Estimates for ideal, clean interfaces

Task: estimate the surrogate r2SCAN+rVV10 result for PrPt$_2$(111) (Fd-3m) deposited on SiO$_2$(10-10) (P3$_2$21) (remark: this method failed a lab check: work of separation).
Answer: interfacial work of separation 3.3 J m-2

Task: estimate the surrogate r2SCAN+rVV10 result for Co(111) (Fm-3m) deposited on KI(100) (Fm-3m) (remark: this method failed a lab check: work of separation).
Answer: interfacial work of separation 0.5 J m-2

Task: estimate the surrogate r2SCAN+rVV10 result for TaNi$_3$(001) (Pmmn) deposited on PtCoO$_2$(0001) (R-3m).
Answer: interfacial work of separation 5.83 J m-2

Task: estimate the surrogate r2SCAN+rVV10 result for ZrTe$_3$(10-1) (P2$_1$/m) deposited on SrCN$_2$(01-12) (R-3m) (remark: this method failed a lab check: work of separation).
Answer: interfacial work of separation 0.5 J m-2